Machine-learning estimates, not calculations

formula & functional & work of separation [J/m²] \\
\hline
CoSn (0001) covered by V$_{5}$Si$_{3}$ (101) & surrogate r2SCAN+rVV10 & 4.54 \\